These calculated values have been blurred a little, so none is exact

monoclinic HfO2 (P21/c), substitutional Nb on the Hf site and substitutional La on the Hf site side by side by approximate HSE06 => binding energy (positive if they attract) (La_Hf(0) + Nb_Hf(+1) → La_Hf–Nb_Hf(+1)) 0.42 eV
4H-SiC, one Si atom in place of a host C atom in the first coordination shell of the P_C substitutional defect by approximate HSE06 => defect-pair binding energy for P_C(+1) + Si_C(0) → P_C–Si_C(+1) 0.05 eV
bixbyite Y2O3, Hf_Y-O_i pair by approximate HSE06 => binding energy (positive if they attract) (Fermi level at the host's own trapped hole's level) -0.46 eV
monoclinic ZrO2 (P21/c), extra H atom between lattice sites paired with Si substituting for Zr at nearest-neighbour distance by approximate HSE06 => binding energy (positive if they attract) (Fermi level at the host's own trapped hole's level) 0.08 eV
bixbyite In2O3 (Ia-3), Mg on In's site next to Sn on In's site by approximate HSE06 => binding energy (positive if they attract) (Fermi level at the conduction band's bottom) 0.22 eV
wurtzite GaN, first-neighbour pair formed by Zn occupying one Ga site and Fe at a site normally held by Ga by approximate HSE06 => equilibrium binding energy at the conduction band's bottom -0.53 eV
β-Ga2O3, S_O substitution beside iron replacing a gallium atom by approximate HSE06 (remark: Fe_Ga–S_O(+5) may not be converged; Fe_Ga–S_O(+4) may not be converged; the host may rearrange around Fe_Ga–S_O(+5)) => transition level for +5/+4 relative to the VBM 1.18 eV
hexagonal La2O3, C atom occupying an O site by approximate HSE06 => transition level for -1/-2 relative to the VBM 3.74 eV
cuprite Cu2O, complex of nitrogen replacing an oxygen atom and a vacancy on the oxygen site by approximate HSE06 => association energy for N_O(-1) + v_O(0) → N_O–v_O(-1) 0.09 eV
Hf0.5Zr0.5O2 in hafnia's polar orthorhombic form, with Hf and Zr in alternate (001) planes, one Ga atom in place of a host Hf atom directly beside C on the O sublattice by approximate HSE06 (remark: the host may rearrange around C_O–Ga_Hf(+5); C_O–Ga_Hf(+5) may not be converged; the host may rearrange around C_O(+6); C_O(+6) may not be converged) => binding energy associated with C_O(+6) + Ga_Hf(-1) → C_O–Ga_Hf(+5) 2.87 eV
α-quartz SiO2, nearest-neighbor pair of C substituting for O and substitutional Al on the Si sublattice by approximate HSE06 (remark: Al_Si–C_O(0) has rearranged away from the named sites) => binding energy (positive if they attract) (Fermi level at mid-gap) -0.8 eV
BN (P63/mmc), interstitial zinc diffusion, hexagonal, charge 0 by approximate r2SCAN => migration barrier (within the (0 0 1) plane) 0.17 eV